Machine-learning estimates, not calculations

compound  symmetry  case  functional  remark  result
wurtzite GaN  -  H_i-Li_i pair  estimated HSE06  -  energy released by the reaction H_i(+1) + Li_i(+1) → H_i–Li_i(+2) -0.23 eV
Si  -  Mn_Si–V_Si pair with charge +1, diamond-cubic  estimated r2SCAN  -  migration enthalpy 1.3 eV
Al2O3  C2/m  interstitially diffusing Co [+3], θ-phase  ML-estimated r2SCAN  -  migration barrier 1.33 eV
monoclinic HfO2  P21/c  nearest-neighbour pair of one Ti atom in place of a host Hf atom and the Ta-on-Hf substitution  ML-estimated HSE06  -  fixed-charge binding energy for Ta_Hf(-1) + Ti_Hf(-1) → Ta_Hf–Ti_Hf(-2) 0.01 eV
wurtzite ZnO  -  complex of lutetium at a zinc site and tantalum replacing a zinc atom  ML-HSE06  shallow levels aren't counted  CBM-referenced depth of ε(+3/+2) 0.86 eV
zinc-blende InP  F-43m  nearest-neighbour pair of the F_i defect and one Te atom in place of a host P atom  ML-estimated HSE06  -  fixed-charge binding energy (q = 0) 0.45 eV
Hf0.5Zr0.5O2 in hafnia's polar orthorhombic form, with Hf and Zr in alternate (001) planes  -  Sc atom occupying a Hf site beside a Ge_Hf substitution  ML-predicted HSE06  -  stabilization energy of the pair in Ge_Hf(-2) + Sc_Hf(-1) → Ge_Hf–Sc_Hf(-3) -0.14 eV
4H-SiC  -  first-neighbour pair formed by Sb on the C sublattice and the P-on-Si substitution  ML-HSE06  shallow levels aren't counted  location of ε(+2/0) above the valence band edge 2.64 eV
monoclinic Ga<sub>2</sub>O<sub>3</sub> (gallium(III) oxide)  #12  interstitial vanadium diffusion, β-phase, +2 charge state  ML-estimated HSE06 hybrid DFT  -  migration barrier 0.95 eV
rutile GeO2  -  Sn_Ge substitutional defect adjacent to the Te_O substitutional defect  ML-HSE06  shallow levels aren't counted  transition level above valence band (+1/0) 1.38 eV
ZnSe  F-43m  Ag on the Zn site paired with a Zn vacancy carrying total charge -3, zinc-blende  ML-estimated r2SCAN  -  rate-limiting migration barrier 1.42 eV
InGaZnO4  P2/m  Hf on the Ga sublattice in the first coordination shell of the In vacancy, an ordered alloy  estimated HSE06  -  binding energy evaluated at the valence band's top 0.2 eV
hexagonal La2O3  -  one Mg atom in place of a host La atom directly beside the Co interstitial  ML-HSE06  shallow levels aren't counted  transition level above valence band (-1/-2) 4.87 eV
α-quartz SiO2  -  Li_i-Na_i complex  estimated HSE06  -  equilibrium binding energy at the conduction band's bottom 0.17 eV
bixbyite In2O3  Ia-3  complex of Se substituting for O and a H interstitial  estimated HSE06  -  binding energy (positive if they attract) (Fermi level at mid-gap) 0.1 eV
CaF2  -  -2 state of Ca-site Sr with an adjacent Ca vacancy, fluorite-type  ML-estimated HSE06  -  migration barrier 2.09 eV